Machine-learning estimates for known or invented materials (not first-principles results)

[ML-r2SCAN+rVV10] Bi8Sb6Se15S6 [P-1], (001) surface: ionization potential = 5.82 eV
[ML-r2SCAN] (11-1) ordered Ta0.25Nb0.75HgO3 surface [P2/c, #13]: ionization potential = 6.98 eV
[ML-r2SCAN+rVV10] (0001) Cs2PdC2 surface [P-3m1, #164]: ionization potential = 1.90 eV
[ML-r2SCAN+rVV10] (100) SbAsSe3 surface [C2, #5]: ionization potential = 5.39 eV
[ML-r2SCAN+U] (20-1) CrBrCl2 surface [C2/m, #12]: ionization potential = 7.39 eV
[ML-r2SCAN] (111) Sn2TiO6 surface [C2/c, #15]: ionization potential = 7.67 eV
[ML-r2SCAN] (10-1) BeInAl2GeN5 surface [P21, #4]: ionization potential = 5.46 eV
[ML-r2SCAN] SrCoF5 [P21/c], (100) surface: ionization potential = 8.01 eV
[ML-r2SCAN+rVV10] ScSbSe3 [P21/m], (001) surface: ionization potential = 5.57 eV
[ML-r2SCAN+rVV10] (11-20) FeAl2S4 surface [P-3m1, #164]: ionization potential = 5.03 eV
[ML-r2SCAN+rVV10] (010) BeMg2Te3 surface [Cc, #9]: ionization potential = 5.90 eV
[ML-r2SCAN] (1-10) Cd(SH)2 surface [P-1, #2]: ionization potential = 6.13 eV
[ML-r2SCAN+rVV10] Cu3VS4 [P63/mmc], (11-20) surface: ionization potential = 4.87 eV
[ML-r2SCAN+rVV10] (0001) KNaZrCl6 surface [P-31c, #163]: ionization potential = 7.35 eV
[ML-r2SCAN] (010) Bi3O2S2Cl surface [Pccn, #56]: ionization potential = 6.26 eV
[ML-r2SCAN] (110) NiMnFeO4 surface [P4122, #91]: ionization potential = 4.92 eV
[ML-r2SCAN] Ca4As2O [I4/mmm], (001) surface: ionization potential = 3.55 eV
[ML-r2SCAN+U] (010) SrLaFeSnO6 surface [Pc, #7]: ionization potential = 5.84 eV
[ML-r2SCAN+rVV10] YSb3Se6 [Pmn21], (101) surface: ionization potential = 5.45 eV
[ML-r2SCAN+rVV10] Y2O3 [P31c], (10-10) surface: ionization potential = 5.47 eV
[ML-r2SCAN] KCuPdO2 [Imma], (110) surface: ionization potential = 3.42 eV
[ML-r2SCAN+rVV10] (01-18) Ca4TeO3 surface [R-3m, #166]: ionization potential = 3.15 eV
[ML-r2SCAN+D4] (001) ZrSe3 surface [P21/m, #11]: ionization potential = 5.64 eV
[ML-r2SCAN] Ni4(ClO4)Si [P213], (210) surface: ionization potential = 4.98 eV